La3Y3Si14Ni8Mo2 [R3m] was studied in ML-r²SCAN, where its spectral reflectance R(λ) at 450 nm equals 47 %. La3Pt4Au2 [C2/m] was studied in ML-r²SCAN, where its spectral reflectance R(λ) at 450 nm equals 49 %.